Calculated results with some random noise added

monoclinic HfO2 [P21/c], single F interstitial adjacent to a single La atom replacing Hf by approximate HSE06 (remark: the host may rearrange around La_Hf–F_i(0); the host may rearrange around F_i(0); F_i can rearrange into a lower defect) → E_B (neutral) 1.9 eV
wurtzite GaN [P63mc], Cd on the Ga sublattice paired with the Si_Ga substitutional defect at nearest-neighbour distance by approximate HSE06 → charge-neutral pair binding energy 2.64 eV